Surrogate-model predictions (not first-principles results).

formula	symmetry	system	functional	remark	result
TiAlP₂NO₇	P2₁/c	Y interstitial	an ML model of the study of a defect (r2SCAN, against HSE06's band edges, with one trapped carrier's self-interaction removed)	further charges may be stable	defect's formation energy in mid-gap, under the growth that favours it 2.22 eV
ScInTeO₆	P321	Te-on-Sc antisite, in the growth that favours it most	ML-r2SCAN with HSE06 band edges	further charges may be stable	formation energy with Fermi level in mid gap 0.08 eV
MgCd₄S₅	R3m	Li replacing Mg, in the growth that favours it most	ML-r2SCAN+rVV10 with HSE06 band edges	further charges may be stable	formation energy with Fermi level in mid gap 0.24 eV
Mg3HgS4	P-43m	Li on Hg's site, in the growth that favours it most	ML-r2SCAN with HSE06 band edges	further charges may be stable	formation energy with Fermi level in mid gap 0.49 eV
delta-strontium metasilicate	-	interstitial Si, in the growth that favours it most	ML-r2SCAN with HSE06 band edges	further charges may be stable	formation energy with Fermi level in mid gap 2.74 eV
HgBeSe2	P3121	V on Be's site	an ML model of the study of a defect (r2SCAN, against HSE06's band edges)	further charges may be stable	defect's formation energy in mid-gap, under the growth that favours it 0.76 eV
BaLuAgSe₃	Cmcm	Cl interstitial	an ML model of the study of a defect (r2SCAN, against HSE06's band edges)	further charges may be stable	defect's formation energy in mid-gap, under the growth that favours it 2.50 eV
ScGeH₃CO₃	R-3	Ge vacancy, in the growth that favours it most	ML-r2SCAN with HSE06 band edges	further charges may be stable	formation energy with Fermi level in mid gap 5.39 eV
ZnCdSe₂	R3	Se-on-Zn antisite, in the growth that favours it most	ML-r2SCAN with HSE06 band edges	further charges may be stable	formation energy with Fermi level in mid gap 1.50 eV
Mg2HgS3	Cc	Cl on S's site, in the growth that favours it most	ML-r2SCAN+rVV10 with HSE06 band edges	further charges may be stable	formation energy with Fermi level in mid gap 0.32 eV
Sr₂CuYO₃S	Pc	O vacancy, in the growth that favours it most	ML-r2SCAN with HSE06 band edges	further charges may be stable	formation energy with Fermi level in mid gap 3.37 eV
KAg₂As₃O₉	P-1	Se replacing O, in the growth that favours it most	ML-r2SCAN with HSE06 band edges	further charges may be stable	formation energy with Fermi level in mid gap 1.55 eV
LaIn₆BiSe₁₂	P-3m1	Bi-on-In antisite, in the growth that favours it most	ML-r2SCAN+rVV10 with HSE06 band edges	further charges may be stable	formation energy with Fermi level in mid gap 0.02 eV
CsGaTeS	I2₁2₁2₁	Zn replacing Ga	an ML model of the study of a defect (r2SCAN+rVV10, against HSE06's band edges)	further charges may be stable	defect's formation energy in mid-gap, under the growth that favours it 0.22 eV
BaSb2O6	P-31m	F on O's site, in the growth that favours it most	ML-r2SCAN with HSE06 band edges	further charges may be stable	formation energy with Fermi level in mid gap 0.03 eV
BeHgSi₂P₄	I-4	Hg-on-Be antisite, in the growth that favours it most	ML-r2SCAN with HSE06 band edges	further charges may be stable	formation energy with Fermi level in mid gap 0.14 eV